These calculated values have been blurred a little, so none is exact

Formula & Space group & Case & Functional & Remark & Result \\
\hline
In2O3 & - & Ti_In-V_In pair in charge state -2, bixbyite & approximate r2SCAN & The lowest form's or the saddle's largest moves, in the smaller cell and then in HSE06, add up to over 0.8 Å, so HSE06's value is less sure & energy barrier for diffusion (excluding formation) (in all three dimensions) 2.96 eV \\
C & - & N on the C site paired with a C vacancy in charge state -1, diamond-cubic, unpaired electrons: 2 & approximate HSE06 & If the spin changes on the way, to 0 unpaired electrons, the barrier in r2SCAN could be as low as 5.76 eV; If the spin changes on the way, to 0 unpaired electrons, the barrier in HSE06 could be as low as 6.05 eV, or lower if opposite spins part & migration barrier (in all three dimensions) 6.7 eV \\
InP & F-43m & Fe_In–V_In complex, q = -3, zinc-blende, unpaired electrons: 5 & approximate r2SCAN & - & migration energy (in all three dimensions) 1.37 eV \\
zinc-blende GaP & - & mobile interstitial As in the -1 charge state & approximate r2SCAN & - & migration energy (in all three dimensions) 1.24 eV \\
WSe2 & P63/mmc & +2 state of Be on interstitial sites, bulk 2H & approximate HSE06 & - & migration barrier (within the (0 0 1) plane) 0.39 eV \\
MgO & Fm-3m & zirconium migration by the interstitial mechanism, rock-salt, charge +2, unpaired electrons: 2 & approximate r2SCAN & In r2SCAN a form with the displaced host atom further from the guest, or the host further rearranged, lies up to 0.6 eV below the lowest compact form; If the spin changes on the way, to 0 unpaired electrons, the barrier in r2SCAN could be as low as 0.55 eV; If the spin changes on the way, to 0 unpaired electrons, the barrier in HSE06 could be as low as 0.45 eV & energy barrier for diffusion (excluding formation) (in all three dimensions) 1.54 eV \\
Al2O3 & C2/m & Ca migration by the interstitial mechanism, θ-phase, charge +2 & approximate HSE06 & - & diffusion barrier (along [0 1 0]) 0.69 eV \\
Ga2O3 & - & Cu_int in charge state +1, β-phase & approximate r2SCAN & - & diffusion barrier (along [0 1 0]) 0.1 eV \\
HfSiO4 & I41/amd & -1 state of interstitial P atoms, zircon-type & approximate r2SCAN & - & rate-limiting migration barrier (along [0 0 1]) 1.14 eV \\
ZnO & - & interstitially diffusing C carrying total charge +2, wurtzite & approximate r2SCAN & - & activation energy for migration (within the (0 0 1) plane) 1.5 eV \\
GeO2 & - & N in interstitial configuration in charge state -1, rutile & approximate r2SCAN & - & activation energy for migration (in all three dimensions) 2.65 eV \\
ZrSiO4 & I41/amd & Co on interstitial sites, q = +1, zircon-type, unpaired electrons: 2 & approximate r2SCAN & By the program's test, r2SCAN's top is a crossing of two electronic states, and not a smooth saddle & kinetic barrier to long-range diffusion (along [0 0 1]) 0.53 eV \\